At the ML-DFT-HSE06 level, the (0001) surface of CaBi2O6 in P-31m (from the bulk band edges) shows an ionization potential (IP) of 7.25 eV.